Crystal; Symmetry; System; Theory; Remark; Result
two-layer CdI2O6; -; -; ML-r2SCAN+rVV10; this method failed a lab check; work of separation 0.789 J/m2
a-Sc0.7Os0.3O1.65 in contact with 1L-WS2; -; -; ML-r2SCAN with hybrid band edges; "a learned potential made the glass; this method failed a lab check"; electron barrier from WS2 into Sc0.7Os0.3O1.65 1.32 eV
NaYO2 (sodium yttrium oxide); #166; -; ML-HSE06; -; estimated bandgap 5.98 eV
lanthanum tin silicide (La3SnSi); #65; -; ML-r2SCAN; -; shear modulus G 30.0 GPa
stannite SnCdCu2Te4; -; magnesium atom occupying a cadmium lattice site (MgCd); ML-HSE06; further charges may be stable; acceptor ionization energy (1-/0) 1.10 eV
P63/mmc MgMoN2(0001) on P63/mmc WB2(0001); -; -; ML-r2SCAN+rVV10; this method failed a lab check; work of separation 3.02 J/m2
Pd10BiZn3Mn2Ce; #12; -; ML-r2SCAN; -; unscreened plasma frequency 2.88 eV
intermetallic Zr7Pt5; #12; -; ML-r2SCAN; -; bulk resistivity at room temperature 98 uOhm cm
lithium cobalt silicide (Li3Co4Si8); #51; (010) slab; ML-r2SCAN; -; surface energy σ 1.20 J/m2
RaFr2P2O6; #166; phosphorus-on-francium antisite defect (PFr); ML-HSE06; further charges may be stable; ε(0/1+) − E_v 2.48 eV
CrCl3 (0001) grown on CaSe (100); -; -; ML-r2SCAN+rVV10 with HSE06 band edges; -; hole barrier from CrCl3 into CaSe -3.11 eV
intermetallic Hf3Ni; #223; -; ML-r2SCAN; -; bulk resistivity at room temperature 98 uOhm cm